- amorphous Ge8Sb6As2Se84: an ML model of a learned potential density (d) 4.25 g/cm^3
- As1 Be1 In1 Se1(11-23) surface in R3m: ML-r2SCAN surface energy 0.65 J m⁻²
- Ba2 Hg6 Sn3 in P-62m: ML-r2SCAN electron-phonon resistivity at 300 K 125 μΩ cm
- Ag4 Cs1 F17 Hg1 Sb2 in Pm: ML-r2SCAN+rVV10 enthalpy of formation -2.04 eV atom⁻¹
- TiAg5SbTe6 in R-3m: ML-r2SCAN+rVV10 enthalpy of formation -0.18 eV atom⁻¹
- Zr2Ag on α-Ga2O3(0001): ML-r2SCAN with HSE06 band edges (remark: this method failed a lab check) Schottky barrier height for electrons -0.03 eV
- As1 Br1 La4 O4(1 1 -1) surface in P2/m: ML-r2SCAN+D4 ionization potential 3.42 eV
- TiSe2–1L-ZrSe3 interface: ML-r2SCAN+rVV10 with HSE06 band edges (remark: this method failed a lab check) Schottky barrier height for electrons 0.81 eV
- Mo2B/H-terminated diamond(111): ML-r2SCAN with HSE06 band edges (remark: this method failed a lab check) Schottky barrier height for electrons 4.56 eV
- Ce1 La1 O2 Te1 in I4mm, Li dopant on a Ce site: ML-r2SCAN with HSE06 band edges (remark: further charges may be stable) (0/-1) level relative to the valence band maximum 0.57 eV
- As2 B1 Ga1 Pt4(1 0 0) surface in P21: ML-PBEsol WF 4.92 eV
- amorphous Ge56Ga26In18: ML-r2SCAN with HSE06's shift (remark: a learned potential made the glass; this method failed a lab check) estimated optical band gap (Tauc) 0.44 eV
- Pb1 Se3 Tl2 in P21/m, Mg dopant on a Pb site: ML-r2SCAN+rVV10 with HSE06 band edges (remark: further charges may be stable) (0/-1) level relative to the valence band maximum 0.60 eV
- K1 Te4 Zr1 in C2/m: ML-rev-vdW-DF2 enthalpy of formation -0.74 eV atom⁻¹
- β-Al0.5In0.25Ga1.25O3/β-AlIn0.5Ga0.5O3 on β-Al0.5In0.5GaO3(001): an ML model of a dielectric-dependent hybrid + SOC (remark: this method failed a lab check) VBO (β-Al0.5In0.25Ga1.25O3 − β-AlIn0.5Ga0.5O3) 0.15 eV
- CaZrO3(001) covered by Mg(0001): ML-r2SCAN+rVV10 (remark: this method failed a lab check) work of separation W_sep 0.95 J m⁻²
- Ge1 K1 La1 S4 in P21, F dopant on a S site: ML-DD-RSH-CAM (remark: further charges may be stable) (+1/0) level relative to the valence band maximum 2.69 eV
- amorphous Co46Y22B21Ta11: ML-r2SCAN (remark: a learned potential made the glass) mass per unit volume 7.87 g/cm^3
- SnAt2 in P-3m1: ML-HSE06 estimated energy band gap 1.59 eV
- Au3 Ni3 Te8 in Pm: ML-r2SCAN+rVV10 estimated energy band gap 0.00 eV
- Ca1 Se3 Zn2 in Cc: ML-r2SCAN+rVV10 total (electronic + ionic) dielectric constant 9.1
- Ru1 Zr3(1 1 2) surface in Immm: ML-r2SCAN WF 4.01 eV
- silver manganese phosphate in P-1: ML-HSE06 estimated energy band gap 3.27 eV
- Hg2Al2Se5 (2L): ML-r2SCAN+rVV10 (remark: this method failed a lab check) ideal work of separation 0.292 J m⁻²